The numbers that follow are not calculations or measurements: all are machine-learned estimates of what the specified method would give. Some random noise has been added.

In the case of a vacancy of F next to Zn on Ca's site in CaF2 (Fm-3m), the complex binding energy for neutral defects (positive = bound) from ML-estimated hybrid DFT (HSE06) is 0.38 eV.
Within the ML-estimated hybrid DFT (HSE06) approximation, the pair binding energy (energy released on pairing) for neutral pair from neutral constituents for the Ti-vacancy pair (Tiᵢ–V_{O}) in sinoite (disilicon dinitride oxide) takes the value 2.8 eV.
With exchange and correlation described by ML-estimated hybrid DFT (HSE06), the binding energy (positive if they attract) (between neutral defects) for a Nb_Ti-Sc_i pair in rutile titanium(IV) oxide (P42/mnm) is -0.15 eV.
The value we adopt for the ML-estimated hybrid DFT (HSE06) binding energy of O at a site normally held by Se and an added Ni atom on top of the layer in adjacent positions in the 1L MoSe2 lattice (remark: all defects neutral) is about 0.55 eV.
With ML-estimated hybrid DFT (HSE06), the pairing energy (neutral pair from neutral constituents, isolated defects minus complex) for Al on Hf's site next to S on O's site in HfZrO4 (Pc, an ordered alloy) is 1.9 eV.
Q: What is the ML-estimated hybrid DFT (HSE06) binding energy Eb (neutral defects, positive means attraction) for a Sb–Al defect pair (Sb_O–Alᵢ) in wurtzite ZnO? A: about 1.5 eV.
Property: E_bind (positive = bound) for neutral defects; system: a Si–S defect pair (Si(N)–Sᵢ) in hexagonal BN; ML-estimated hybrid DFT (HSE06) value: 3.1 eV.
Density functional theory with ML-estimated hybrid DFT (HSE06) puts the binding energy of the complex (isolated defects minus complex) for neutral defects for a vacancy–calcium defect pair (V_{N}–Ca_{Si}) in sinoite (disilicon dinitride oxide) at 3.9 eV.
The ML-estimated hybrid DFT (HSE06) binding energy Eb (isolated defects minus complex) for neutral pair from neutral constituents for a pair made of an arsenic substitutional on oxygen and a hydrogen substitutional on oxygen in beta-gallium(III) oxide (C2/m, monoclinic) is about 0.0 eV.
This section concerns a vacancy of O next to Pd on Ce's site in ceria (CeO2), whose E_bind for neutral pair from neutral constituents (positive means attraction) in ML-estimated hybrid DFT (HSE06) is 0.48 eV.
With exchange and correlation described by ML-estimated hybrid DFT (HSE06), the E_b (isolated defects minus complex) for neutral pair from neutral constituents for Mnᵢ–B_{Al} in wurtzite AlN (P6₃mc, #186) is 1.96 eV.
The ML-estimated hybrid DFT (HSE06) data give the E_bind (neutral defects, energy released on pairing) for Cr(i)-P(N) in h-boron nitride (P6_3/mmc) as about 0.8 eV.
This section concerns a Ru–La defect pair (Ru_i–La_Al) in zinc-blende AlAs, whose binding energy of the complex (energy cost of separating the pair) for neutral pair from neutral constituents in ML-estimated hybrid DFT (HSE06) is 0.7 eV.
In ML-estimated hybrid DFT (HSE06), the binding energy (positive if they attract) (between neutral defects) associated with the In–Fe complex (In_Hf–Fe_Hf) in ordered Hf₀.₅Zr₀.₅O₂ (Pc, an ordered alloy) is 0.81 eV.
The E_bind (energy released on pairing) for neutral defects for a Li interstitial neighboring As at the O position in monoclinic InGaZnO4 (P2/m, monoclinic, an ordered alloy), according to ML-estimated hybrid DFT (HSE06), is about 1.1 eV.
The ML-estimated hybrid DFT (HSE06) value of the association energy (neutral defects, isolated defects minus complex) for a pair made of an O-site vacancy and a Si dopant on a La site in hexagonal lanthana is 0.1 eV.
